However they are worded, all statements below give machine-learned estimates of the named method's results, not calculations or measurements. Some random noise has been added.

The estimated r2SCAN+rVV10 data give the relaxed film-substrate work of separation for N-ended tungsten carbide-type TaN(10-12) covered first with N at a dose of 1.4e15 cm^-2 and then with TiN(001) (remark: this method has passed no lab check, and failed one on pairs that react) as about 0.3 J/m2.
According to estimated r2SCAN, the interface segregation energy (referenced to the dopant inside the semiconductor, negative if the best interface site attracts it) for an extra Ta atom between lattice sites at the LaSi2/SiGe(110) interface (remark: an idealized interface) equals -1.7 eV.
Going by estimated r2SCAN, the impurity-modified work of separation for an interface holding O at an areal density of 3.2 nm^-2 between Au(111) and Ni2Si(210) (Co2Si structure) (remark: not checked against measurements) should be about 1.44 J/m².
Here the binding energy (neutral pair relative to its separate neutral parts, positive if bound) for the nearest-neighbour configuration of the Sn-on-Hf substitution and an empty Hf lattice site in hafnon, HfSiO4 is given by estimated HSE06 as about -0.3 eV.
In the estimated HSE06 description of the 1NN complex of substitutional Ga on the Ge site with a single C interstitial in Ge (Fd-3m) (remark: all defects neutral), the defect-pair binding energy is about 0.82 eV.
Property: work of adhesion (energy per area to part the interface into relaxed surfaces, leaving the impurity where the energy is lower); system: the Cu(111)/TeO2(101) (paratellurite structure) boundary decorated with F at 8.1 atoms per nm² (remark: not checked against measurements); estimated r2SCAN value: 0.3 J/m2.
Q: What is the estimated HSE06 interstitial trapping energy for interstitial Fe attached to a single As3V defect in silicon (remark: all defects neutral)? A: 2.5 eV.
The estimated r2SCAN+rVV10 result for the relaxed film-substrate work of separation of the Ni(111)/rock salt-type TaN(001) interface after the addition of 3/4 ML of Cl (remark: this method has passed no lab check, and failed one on pairs that react) is 1.8 J/m2.
For interstitial Ni attached to a vacancy decorated with two Bi on adjacent substitutional sites in Si, the estimated HSE06 sequential binding energy (energy with which the preformed neutral cluster holds one further neutral interstitial) is 1.9 eV.
Within the estimated HSE06 approximation, the total vacancy-dopant binding energy for the Zn2C2V cluster in germanium (remark: all defects neutral) takes the value 1.84 eV.
Within the estimated r2SCAN approximation, the segregation energy (negative when the best interface site is more stable than a site inside the semiconductor) for an interstitial C atom at the interface of Si(111) with an overlayer of V3Sn (remark: an idealized interface) takes the value about -2.50 eV.
Property: interfacial segregation energy (energy at the preferred interface site, taking the semiconductor interior as zero); system: one Be atom in place of a host Si atom at the interface of Cd on Si(111) (remark: an idealized interface); estimated r2SCAN value: about -1.2 eV.
For reference, the estimated HSE06 neutral complex binding energy for a single W atom replacing B and a single Se atom replacing N in adjacent positions in the BN (F-43m) lattice is 0.20 eV.
With the estimated HSE06 functional, the binding energy (energy released when two neutral defects form a neutral pair) for the first-neighbour pair formed by the Co-on-Si substitution and La on the Si sublattice in silicon works out to 1.8 eV.
The estimated HSE06 number for the total binding energy (energy released on assembling the neutral cluster from isolated neutral defects) of the dopant-decorated vacancy As2Se2V in Ge (Fd-3m) is about 7.53 eV.
Result for Be substituting for Ge at the Ge(001) face beneath a layer of Ca5Ge3 (remark: an idealized interface), estimated r2SCAN level, energy of segregation (dopant at the optimal interface site minus dopant in the semiconductor): -1.0 eV.
The work of separation (relaxed separated slabs minus the joined interface, per unit area, with the impurity on its preferred side) obtained with estimated r2SCAN+rVV10 for the W(110)/TaN-ended TaN(10-11) (tungsten carbide structure) interface after the addition of a sheet density of 1.3e15 Zr atoms per cm² (remark: this method has passed no lab check, and failed one on pairs that react) is 4.1 J/m².
Density functional theory with estimated r2SCAN+rVV10 puts the relaxed adhesion energy (work per area to split the interface, minimized over which surface keeps the impurity) for Ga(010)/molybdenum disilicide-type WSi2(001) with 2.2e14 atoms/cm² of F between film and substrate (remark: this method has passed no lab check, and failed one on pairs that react) at 1.81 J/m2.
